{"formula": "Zr3Ta4Ga2C3", "sg": "P1, triclinic", "xc": "ML-r²SCAN", "bulk over shear modulus": 1.62}
{"formula": "La3GaO6", "sg": "Cmc2_1, orthorhombic", "xc": "ML-r2SCAN shifted to the HSE06 gap + SOC", "efficiency of an ideal solar cell 0.5 μm thick by direct absorption [%]": 0.0}
{"formula": "Lu2In", "sg": "P63/mmc", "xc": "ML-r²SCAN", "density [g/cm³]": 9.9}
{"formula": "NiRhMgPd", "sg": "F-43m, cubic", "xc": "ML-r²SCAN", "plasmonic quality −ε1/ε2 at 633 nm": 0.44}
{"formula": "cubic Laves phase EuPd2", "xc": "ML-r²SCAN", "permittivity at 633 nm (ε1)": -1.2}
{"formula": "MgNi3O6", "sg": "C2/m", "xc": "ML-r²SCAN", "hydrostatic bulk modulus [GPa]": 112}
{"formula": "CaCo2N2", "sg": "Cmmm, orthorhombic", "xc": "ML-r²SCAN", "largest atomic moment [μB]": 1.33}
{"formula": "Na4SiO4 (tetrasodium silicate)", "sg": "P-31m, trigonal", "case": "at 300 K", "xc": "ML-r²SCAN", "four phonon percent of heat carrying phonons scattering": 12.0}
{"formula": "Cs5NaI4", "sg": "I4/mmm, tetragonal", "xc": "ML-r2SCAN+rVV10", "electron mass (in the ab plane) [m_e]": 0.39}
{"formula": "MnFe6Co2Br24", "sg": "C2/m, monoclinic", "xc": "ML-r2SCAN+U+rVV10 shifted to the HSE06 gap", "refractive index at long wavelengths": 2.19}
{"formula": "HfAl2FeRh6", "sg": "Cmc2_1, orthorhombic", "xc": "ML-r²SCAN", "reflectance (dip in reflectance) [%]": 54.7}
{"formula": "CaMgS2O8", "sg": "Imm2, orthorhombic", "xc": "ML-r²SCAN", "electron density of states mass [m_e]": 0.55}